Learned estimates of DFT results for materials that may not exist (not calculations):

Compound	Space group	Method	Transverse sound speed [km/s]
Mg2NiSi2	C2/m	ML-r²SCAN	3.6
Er5Fe10Si6Ir4	Pmm2	ML-r²SCAN	2.7
Zr2TiSi9O24	P1	ML-r²SCAN	3.6
Sr3NiIn5	P-62m	ML-r²SCAN	2.0
HoRh2B2Si	I4/mmm	ML-r²SCAN	3.0
Zr7Cr4CoB9	C2/m	ML-r²SCAN	4.7
NdOs4Sb12	Im-3	ML-r²SCAN	2.5
SrCa2Cu2Ge2	R-3m	ML-r²SCAN	2.6
Sc3Mg3PdPt2	P-62m	ML-r²SCAN	1.7
Ni3VSbS3	R3m	ML-r²SCAN	2.5
ZnNiTe	R3m	ML-r2SCAN+rVV10	1.6
CdF	P4/nmm	ML-r2SCAN+rVV10	1.7
Ra2SrGa2As4	P-3m1	ML-r2SCAN+rVV10	2.0
Ba2SrH6	P-3m1	ML-r²SCAN	2.5
Y2GaTe	Cmcm	ML-r2SCAN+rVV10	2.7
Zr3MoN5	Pmc2_1	ML-r²SCAN	4.5